crystal	symmetry	system	functional	result
Ce2VSi2	P4/mbm	(100) surface	ML-r2SCAN meta-GGA	work function 3.23 eV
magnesium phosphide (100) (Ia-3)/germanium(111) (Fd-3m) junction	-	-	ML-r²SCAN+rVV10 with HSE06 band edges	Ev(film) - Ev(substrate) -1.56 eV